Machine-learning estimates, not calculations

1. Pt (100) [Fm3̄m]/AcOBr (001) [P4/nmm]: surrogate r2SCAN+rVV10 (remark: this method failed a lab check: work of separation) work of separation W_sep 0.71 J m-2
2. P4/mmm FePt(100) on P63/mmc NiSb(10-10): surrogate r2SCAN+rVV10 work of separation W_sep 2.56 J m-2
3. LaPb₃ (110) [Pm3̄m]/B (112̄0) [R3̄m]: surrogate r2SCAN+rVV10 (remark: this method failed a lab check: work of separation) work of separation W_sep 2.26 J m-2
4. YGe₃ (021) [Cmcm]/Zr₅Te₄ (100) [I4/m]: surrogate r2SCAN+rVV10 work of separation W_sep 1.35 J m-2
5. Pm-3m LuPd(110) on F-43m CdTe(110): surrogate r2SCAN+rVV10 (remark: this method failed a lab check: work of separation) work of separation W_sep 1.47 J m-2
6. ThP (100) [Fm3̄m]/B₁₃C₂ (011̄5) [R3̄m]: surrogate r2SCAN+rVV10 work of separation W_sep 2.61 J m-2
7. Im-3m K(110) on Fd-3m LaRh2(110): surrogate r2SCAN+rVV10 work of separation W_sep 0.94 J m-2
8. TaAs₂ (101̄) [C2/m]/Ta₃B₂ (110) [P4/mbm]: surrogate r2SCAN+rVV10 work of separation W_sep 3.92 J m-2